Output of a DFT surrogate for materials that may not exist (not simulated directly):

ML-DFT-r2SCAN gives Y3Au2/Ga2AsSb (110) an energy per unit interface area of -1.13 J/m^2.